# Output of a DFT surrogate for materials that may not exist (not simulated directly)

With ML-r²SCAN+rVV10 shifted to the HSE06 gap, we obtain for C17H17IO3 [I-4] a birefringence at 589 nm of 0.110.

With ML-r²SCAN shifted to the HSE06 gap, we obtain for Sr3As4O13 [No. 39] a birefringence at 589 nm of 0.0248.

With ML-r²SCAN shifted to the HSE06 gap+SOC, we obtain for SnAsO2Cl [No. 19] a birefringence at 589 nm of 0.066.

With ML-r²SCAN+rVV10 shifted to the HSE06 gap, we obtain for Mn7Al8GeTe20 [No. 164] a birefringence at 589 nm of 0.136.

With ML-r²SCAN+rVV10 shifted to the HSE06 gap, we obtain for KNa2PSe4 [No. 114] a birefringence at 589 nm of 0.039.

With ML-r²SCAN shifted to the HSE06 gap, we obtain for Ag2ZrS3 [No. 64] a birefringence at 589 nm of 0.34.

With ML-r²SCAN shifted to the HSE06 gap, we obtain for Na4CaU3N8 [No. 166] a birefringence at 589 nm of 0.64.

Calculations on Ag2Be2SnS5 [No. 33] with ML-r²SCAN+rVV10 shifted to the HSE06 gap yield a birefringence at 589 nm of 0.122.

With ML-r²SCAN shifted to the HSE06 gap, we obtain for Cs3LiZn2Pb2 [No. 6] a birefringence at 589 nm of 1.38.

Calculations on C9H16LuAgO9 [No. 2] with ML-r²SCAN+rVV10 shifted to the HSE06 gap yield a birefringence at 589 nm of 0.070.

Calculations on CdGaInTe2Se2 [No. 1] with ML-r²SCAN+rVV10 shifted to the HSE06 gap yield a birefringence at 589 nm of 0.125.

Calculations on CsTlCl6 [No. 12] with ML-r²SCAN+rVV10 shifted to the HSE06 gap yield a birefringence at 589 nm of 0.30.

With ML-r²SCAN+U shifted to the HSE06 gap, we obtain for SrLaON [No. 160] a birefringence at 589 nm of 0.154.

Calculations on ZnIn2Te2S2 [No. 5] with ML-r²SCAN+rVV10 shifted to the HSE06 gap yield a birefringence at 589 nm of 0.230.

With ML-r²SCAN shifted to the HSE06 gap, we obtain for Na2Li2Ac2Cd2Te2O5 [No. 2] a birefringence at 589 nm of 0.115.

With ML-r²SCAN+rVV10 shifted to the HSE06 gap, we obtain for K2HfThSb4Se12 [No. 2] a birefringence at 589 nm of 0.83.